ML-DFT (r2SCAN) predicts that monoclinic Ti₂FeRu₃Rh₂B₂ (space group C2) has a daylight through a 10 nm film of 13 %.
ML-DFT (r2SCAN) gives orthorhombic InY₂RhPd₂Sn₃ (space group Amm2) an elastic constant (C11) of 160 GPa.
ML-r²SCAN+rVV10 gives CdGeAs2 (space group C2/c) an electron density of states mass of 0.08 m_e.
ML-DFT (r2SCAN) gives monoclinic LaYI₄BrCl (space group P2₁/c) a r2SCAN gap without the coupling of 3.1 eV.
ML-r²SCAN+rVV10 predicts that I4/m Ba2CaWO6(001) on Fm-3m HfO2(111) has an interface dipole of -1.8 eV.
ML-DFT (r2SCAN) predicts that hexagonal Rb₂MnO₂ (space group P6₃22) has a hole mass (along c) of 7 m_e.
ML-DFT (r2SCAN) gives rhombohedral YAu₄GaAl₂ (space group R3̄m) a states at Fermi level with spin-orbit coupling of 0.30 per eV per atom.
ML-r²SCAN+U shifted to the HSE06 gap gives NaCeCs2Cl6 (space group R3) a refractive index at long wavelengths of 1.58.
ML-DFT (r2SCAN) predicts that Zn10Sn2Pt3Se6F24 (space group P1) has an electron Frohlich coupling of 6.
ML-r²SCAN+rVV10 gives trigonal Ag₂(SeO₃)₂(SeO₄) (space group P3₁) a formation energy with spin-orbit coupling of -0.4 eV/atom.
ML-DFT (r2SCAN) predicts that YSPd (space group P-62m) has a highest plasma frequency of 3.8 eV.
ML-DFT (r2SCAN) predicts that cubic ScHfPdPt (space group F4̄3m) has a universal anisotropy index of 0.4.
ML-DFT (r2SCAN) gives tetragonal BaErCo (space group P4/nmm) an interband ε2 (0.5 eV) of 40.
ML-DFT (r2SCAN) gives orthorhombic barium pyroarsenate (010) (space group Cmcm) a filled surface states above valence top of 0.23 eV.
ML-DFT (r2SCAN) gives monoclinic Cs₂Rb₄Be₂O₅ (space group C2/m) (temp. 300 K) a frequency below which heat is carried (50%) of 36 cm-1.
ML-r²SCAN+rVV10 gives HfBr4 (space group P2/c) (at 300 K) a lattice thermal conductivity of 0.6 W/(m K).